Learned estimates of DFT results for possibly hypothetical materials.

formula	space group	functional	result
Sc3Au4Sb4	Pnma	ML-r2SCAN	plasma frequency 1.8 eV
Ca2Pd2Zn15	R-3m	ML-r2SCAN	plasma frequency 4.5 eV
Ni3Pt2Zn2	C2/m	ML-r2SCAN	plasma frequency 4.4 eV
HfN4SrZr2	R3m	ML-r2SCAN	plasma frequency 4.8 eV
Co2Er2Nb	Immm	ML-r2SCAN	plasma frequency 3.1 eV
BaBi3Ge2Li2V5	P6_3/mmc	ML-r2SCAN	plasma frequency 1.8 eV
Hf5In25Pt2Ru3	Cmmm	ML-r2SCAN	plasma frequency 2.8 eV
GePd2Pt	P4/mmm	ML-r2SCAN	plasma frequency 2.2 eV
Y2CuAu3	Cm	ML-r2SCAN	plasma frequency 4.2 eV
Ag2BaIn10	Fmmm	ML-r2SCAN	plasma frequency 5.2 eV
Sn3TaTi12	Pmmm	ML-r2SCAN	plasma frequency 2.1 eV
Ag2Au2Ca5	Pmma	ML-r2SCAN	plasma frequency 3.2 eV
SrLaAg2	R3m	ML-r2SCAN	plasma frequency 3.3 eV
Y15Al3Ga4Ag2	Pm	ML-r2SCAN	plasma frequency 1.3 eV
Sc5Rh6Sn	Cmmm	ML-r2SCAN	plasma frequency 3.5 eV
HfPd	Pnma	ML-r2SCAN	plasma frequency 3.1 eV
Hf3Sc13	Amm2	ML-r2SCAN	plasma frequency 1.9 eV
Ag6F12Mn	Cm	ML-r2SCAN	plasma frequency 0.5 eV
Co2Fe4Ni9Ti5	P-1	ML-r2SCAN	plasma frequency 2.7 eV
TiTeP2	P-3m1	ML-r2SCAN	plasma frequency 2.7 eV
C13Si3	Pmmm	ML-r2SCAN	plasma frequency 3.7 eV
Co2Ge2Ni	Pmma	ML-r2SCAN	plasma frequency 4.0 eV
NiZn3Zr2	Fmmm	ML-r2SCAN	plasma frequency 3.9 eV
SrTi21SiN22	F-43m	ML-r2SCAN, from the Fermi surface	mean plasma frequency 3.7 eV
Cr2Cu8Fe	C2/m	ML-r2SCAN	plasma frequency 3.3 eV
Al8Co3Fe8Ni21	P-3m1	ML-r2SCAN	plasma frequency 4.7 eV
PtSc4Te	Pnma	ML-r2SCAN	plasma frequency 1.9 eV
In4Li3Zr3	C2/m	ML-r2SCAN	plasma frequency 2.4 eV
Ba2C5Fe3Sc3	P-62m	ML-r2SCAN	plasma frequency 1.6 eV
AuCaSrZn5	Pma2	ML-r2SCAN	plasma frequency 4.6 eV
Zr2ScGe3	Fmmm	ML-r2SCAN	plasma frequency 3.0 eV
In4PRuSb3Sr2Ta2	P3m1	ML-r2SCAN	plasma frequency 2.0 eV